Machine-learning estimates, not calculations

We ran ML-estimated r2SCAN on As(i)(+3) in SiC (4H) and found that its hopping barrier for long-range diffusion is 2.64 eV.